Surrogate-model predictions

formula & system & functional & binding energy of the complex for (Cd$_{C}$–Mg$_{C}$)′ from Cd$_{C}$′ + Mg$_{C}^{×}$ (positive if bound) [eV] \\
\hline
diamond (C) & (Mg$_{C}$–Cd$_{C}$) defect complex & surrogate HSE06 & 6.77 \\